These calculated values have been blurred a little, so none is exact

We ran approximate HSE06 on N replacing an O atom paired with S on the O site in monoclinic HfO2 (remark: a level of N_O–S_O may be missing) and found that its ε(+1/-1) referenced to the valence band edge is 3.17 eV.